Estimated by a model fitted to DFT

estimated hybrid DFT (HSE06) predicts that a Sc–W defect pair (Sc_Hf–W_Hf) in ferroelectric orthorhombic hafnium oxide (remark: shallow levels aren't counted) has a (-/2-) defect level above the top of the valence band of 4.97 eV.
surrogate hybrid DFT (HSE06) predicts that a Ru–Te defect pair (Ru_Si–Te_Si) in 4H-silicon carbide (P63mc, no. 186) has a pair binding energy for Ru_Si⁺ + Te_Si²⁺ ⇌ (Ru_Si-Te_Si)³⁺ (positive means attraction) of -0.7 eV.
surrogate DFT (r2SCAN) gives Te_i diffusion in bixbyite yttrium oxide (neutral charge state) a migration barrier of 1.08 eV.
surrogate hybrid DFT (HSE06) gives Mg on In's site next to interstitial Li in bixbyite In2O3 (Ia-3) a pair binding energy for Mg_In⁻ + Li_i⁺ ⇌ (Mg_In-Li_i)⁰ (positive means attraction) of 0.64 eV.
ML-hybrid DFT (HSE06) predicts that a S–S defect pair (S_O–S_O) in cubic scandium oxide (Ia-3, no. 206) has a pair binding energy for neutral pair from neutral constituents (positive means attraction) of 0.29 eV.
surrogate hybrid DFT (HSE06) predicts that P on Al's site next to Sn on Al's site in wurtzite AlN (P63mc) has a pair binding energy for P_Al⁰ + Sn_Al⁻ ⇌ (P_Al-Sn_Al)⁻ (positive means attraction) of 1.2 eV.
ML-estimated hybrid DFT (HSE06) predicts that Zr_i diffusion in zincblende boron arsenide (4+ charge state) has a migration barrier of 2.6 eV.
ML-hybrid DFT (HSE06) predicts that a Ga–W defect pair (Ga_Cu–W_Cu) in cuprite cuprous oxide (remark: shallow levels aren't counted) has a (2+/+) defect level above the top of the valence band of 0.67 eV.
surrogate hybrid DFT (HSE06) gives a Be–Fe defect pair (Be_Al–Fe_Al) in alpha-alumina a pair binding energy for Be_Al⁺ + Fe_Al⁺ ⇌ (Be_Al-Fe_Al)²⁺ (positive means attraction) of 0.25 eV.
ML-estimated hybrid DFT (HSE06) gives a C–Ca defect pair (C_N–Ca_Ga) in wurtzite gallium nitride (P63mc, no. 186) (remark: shallow levels aren't counted) a (4+/2+) defect level above the top of the valence band of 0.62 eV.
surrogate hybrid DFT (HSE06) gives a S–O defect pair (S_N–O_i) in beta-silicon nitride a pair binding energy for p-type limit, EF = Ev (positive means attraction) of 0.75 eV.
ML-estimated hybrid DFT (HSE06) predicts that a Te–Li defect pair (Te_O–Li_i) in β-gallium oxide (remark: shallow levels aren't counted) has a (5+/3+) defect level above the top of the valence band of 0.61 eV.